A fitted model's guesses for possibly hypothetical materials.

Task: estimate the ML-DFT-r2SCAN result for a crystalline CuPt gate on a-ZrO2, with 7 O/nm² at the interface (remark: a learned potential made the glass; this method failed a lab check).
Answer: Φ_m,eff 6.1 eV

Task: estimate the ML-DFT-r2SCAN result for a Mo3Be gate on a-HfO2 (remark: a learned potential made the glass; this method failed a lab check).
Answer: Φ_m,eff 3.8 eV

Task: estimate the ML-DFT-r2SCAN result for a Pb3Tl gate on a-HfO2 (remark: a learned potential made the glass; this method failed a lab check).
Answer: Φ_m,eff 4.0 eV

Q: What does ML-DFT-r2SCAN give for a crystalline Zr3AlN4 gate on a-Al2O3 (remark: a learned potential made the glass; this method failed a lab check)?
A: The Φ_m,eff is 4.0 eV.